Estimates for ideal, clean interfaces

## Cmcm ScGe(111)/Immm CsO(011)
estimated r2SCAN+rVV10 results
remark: this method failed a lab check: work of separation
work of separation per unit area: 0.4 J/m²

## Cmc21 Mg2PN3(100)/P63/mmc BaAgP(10-12)
estimated r2SCAN+rVV10 results
work of separation per unit area: 0.9 J/m²

## Pm-3m LuPd(111)/P-3m1 Ni2In3(01-11)
estimated r2SCAN+rVV10 results
work of separation per unit area: 2.4 J/m²

## Pm-3m VRh3(100)/Pm-3m YAg(111)
estimated r2SCAN+rVV10 results
work of separation per unit area: 3.3 J/m²

## Cmcm HfGe2(010)/Fm-3m ThN(111)
estimated r2SCAN+rVV10 results
work of separation per unit area: 3.4 J/m²

## Pm-3m CoGa(110) on F-43m GaSb(100)
estimated r2SCAN+rVV10 results
remark: this method failed a lab check: work of separation
work of separation per unit area: 1.6 J/m²

## Im-3m Ta(110)/Fddd Ag2SO4(011)
estimated r2SCAN+rVV10 results
remark: this method failed a lab check: work of separation
work of separation per unit area: 2.5 J/m²

## Pm-3n Nb3Te(111)/Fm-3m YH2(111)
estimated r2SCAN+rVV10 results
work of separation per unit area: 2.1 J/m²

## Fm-3m HfN(100) on Fm-3m LaS(100)
estimated r2SCAN+rVV10 results
work of separation per unit area: 1.1 J/m²

## Im-3m W(100)/Immm V3B4(001)
estimated r2SCAN+rVV10 results
work of separation per unit area: 5.1 J/m²

## C2/m Sc2Si2O7(110)/Fm-3m AgBr(111)
estimated r2SCAN+rVV10 results
work of separation per unit area: 0.4 J/m²

## C2/m Nb6C5(021) on Pm-3m YB6(110)
estimated r2SCAN+rVV10 results
work of separation per unit area: 3.3 J/m²

## Pnnm Zr2Se(010)/I4/mcm CoSn2(100)
estimated r2SCAN+rVV10 results
work of separation per unit area: 2.3 J/m²

## P63/mmc Pt2B(0001)/I-43d Bi4Ge3O12(100)
estimated r2SCAN+rVV10 results
remark: this method failed a lab check: work of separation
work of separation per unit area: 1.1 J/m²

## R-3m LiPb(10-11)/Pnma Sr3SiO(100)
estimated r2SCAN+rVV10 results
remark: this method failed a lab check: work of separation
work of separation per unit area: 1 J/m²

## Pm-3m HoTl(111)/P-3m1 Pr2O2Se(0001)
estimated r2SCAN+rVV10 results
remark: this method failed a lab check: work of separation
work of separation per unit area: 1.3 J/m²

## Fm-3m Fe3Al(110)/Cc BiScO3(010)
estimated r2SCAN+rVV10 results
remark: this method failed a lab check: work of separation
work of separation per unit area: 2.4 J/m²

## P6/mmm HfB2(0001)/R-3m As(0001)
estimated r2SCAN+rVV10 results
work of separation per unit area: 2.6 J/m²

## Pm-3m YMg(100)/I-43d Y2C3(100)
estimated r2SCAN+rVV10 results
work of separation per unit area: 2.5 J/m²

## Cmcm ZrSi2(021)/Fm-3m Ca(110)
estimated r2SCAN+rVV10 results
work of separation per unit area: 2 J/m²

## CuPd(110) on ZnTiO3(0001) (ilmenite structure)
estimated r2SCAN+rVV10 results
remark: this method failed a lab check: a work of adhesion's change between two substrates
interface separation energy: 1.2 J/m²

## Al(111) bonded to Sc-ended ScB2(11−21)
estimated r2SCAN+rVV10 results
remark: this method has passed no lab check, and failed one on pairs that react
interface separation energy: 2 J/m²

## Fm-3m Ir(100)/I4/mmm SrGa4(112)
estimated r2SCAN+rVV10 results
work of separation per unit area: 4.1 J/m²

## Fd-3m LaRh2(110) on I4/m Hf5Te4(100)
estimated r2SCAN+rVV10 results
work of separation per unit area: 2 J/m²